Calculated results with some random noise added

Formula	Symmetry	Case	Theory	Remark	Result
monoclinic HfO2	P21/c	In_Hf-La_Hf pair	approximate HSE06	the host may rearrange around In_Hf–La_Hf(+1); a lower state of In_Hf–La_Hf(+1) may be missing; the host may rearrange around In_Hf–La_Hf(0)	transition level above valence band (+1/0) 0.79 eV
alpha-GaN	-	substitutional Cd on the Ga sublattice paired with a F atom at an interstitial site	approximate HSE06	Cd_Ga–F_i can rearrange into a lower defect; F_i can rearrange into a lower defect	binding energy (positive if they attract) (Cd_Ga(-1) + F_i(+1) → Cd_Ga–F_i(0)) 0.43 eV
α-Al2O3	-	complex of Hf replacing an Al atom and a H_i interstitial	approximate HSE06	-	binding energy (positive if they attract) (Hf_Al(+1) + H_i(-1) → Hf_Al–H_i(0)) 1.72 eV